- YInO$_{3}$/SrHf$_{0.75}$Ti$_{0.25}$O$_{3}$ heterostructure grown on NdScO$_{3}$(001): an ML model of a dielectric-dependent hybrid with spin–orbit coupling (remark: this method failed a lab check) electron barrier from the first layer into the second -0.42 eV
- amorphous 41.8Al$_{2}$O$_{3}$·40Sc$_{2}$O$_{3}$·18.2SiO$_{2}$: ML-DFT (r2SCAN) (remark: a learned potential made the glass) formation energy -3.34 eV/atom